Machine-learning estimates, not calculations

* LuRh2(111) on rhombohedral indium monoselenide (0001): surrogate r2SCAN+rVV10 (remark: this method failed a lab check: work of separation) work of separation per unit area 1.7 J m-2
* tantalum diantimonide (20-1) on calcium sulfide (100): surrogate r2SCAN+rVV10 (remark: this method failed a lab check: work of separation) work of separation per unit area 0.39 J m-2
* manganese bismuth (10-10) on titanium carbide (100): surrogate r2SCAN+rVV10 work of separation per unit area 1.18 J m-2
* palladium diantimonide (100) on triiron silicide (100): surrogate r2SCAN+rVV10 work of separation per unit area 2.65 J m-2
* copper(110) on LaPb3(111): surrogate r2SCAN+rVV10 work of separation per unit area 2.04 J m-2
* P-6m2 MoP(10-10) on P63/mmc Ti2GaC(10-10): surrogate r2SCAN+rVV10 work of separation per unit area 2.21 J m-2
* NdZn(110) on arsenic telluride (201): surrogate r2SCAN+rVV10 (remark: this method failed a lab check: work of separation) work of separation per unit area 1.78 J m-2
* Fm-3m Cu(110) on P-3m1 PdTe2(0001): surrogate r2SCAN+rVV10 work of separation per unit area 1.91 J m-2
* Pm-3m ScAl3(111) on R-3m B13C2(01-12): surrogate r2SCAN+rVV10 work of separation per unit area 3.58 J m-2
* dysprosium oxytelluride (103) on rhombohedral germanium telluride (11-20): surrogate r2SCAN+rVV10 work of separation per unit area 0.56 J m-2
* Pd4Se(100) on ThCu2P2(10-11): surrogate r2SCAN+rVV10 (remark: this method failed a lab check: work of separation) work of separation per unit area 2.7 J m-2
* iron platinum (001) on actinium oxybromide (001): surrogate r2SCAN+rVV10 (remark: this method failed a lab check: work of separation) work of separation per unit area 0.72 J m-2
* P-421c Pd4Se(110) on Fm-3m ScAs(100): surrogate r2SCAN+rVV10 work of separation per unit area 2.37 J m-2
* YNiSb(100) on Ga2AsP(001) [zincblende (100)]: surrogate r2SCAN+rVV10 work of separation per unit area 1.74 J m-2
* Nb2Se3(10-1) on palladium monotelluride (10-10): surrogate r2SCAN+rVV10 work of separation per unit area 0.46 J m-2
* hafnium ditelluride (0001) on titanium diantimonide (101): surrogate r2SCAN+rVV10 work of separation per unit area 0.5 J m-2